Read every value below as a machine-learned estimate of what the stated method would give, not as a calculation or measurement. Some random noise has been added.

For a complex of O-site Te and In-site Si in bixbyite indium(III) oxide (Ia-3, cubic), the ML-predicted HSE06 pairing energy (neutral pair from neutral constituents, energy cost of separating the pair) is 0.2 eV.
The short answer is that the ML-predicted HSE06 binding energy of the complex for neutral pair from neutral constituents (positive = bound) for F on Si's site next to Li on Ge's site in zinc-blende SiGe (F-43m, an ordered alloy) is 3.2 eV.
In the case of an extra Ag atom between lattice sites placed at the a-Si0.9Ge0.1O2-on-Si(001) interface (remark: an idealized interface; a learned potential made the glass), the energy of segregation (dopant at the optimal interface site minus dopant in the semiconductor) from ML-predicted r2SCAN is -2.78 eV.
The short answer is that the ML-predicted HSE06 binding energy (positive if they attract) (between neutral defects) for the La_B-Znᵢ associate in h-boron nitride is 3.47 eV.
With the ML-predicted HSE06 functional, the binding energy (positive if they attract) (between neutral defects) for the Ru_{Si}–Na_{i} pair in diamond cubic silicon (Fd-3m) works out to 1.26 eV.
Turning to the Nb_Si–N_i center in zincblende SiGe (chemically ordered alloy), the ML-predicted HSE06 binding energy of the complex (neutral defects, positive = bound) amounts to 2.4 eV.
